HfNi2Ga on β-Ga2O3(010) by ML-r2SCAN with HSE06 band edges (remark: this method failed a lab check) => hole barrier 4.03 eV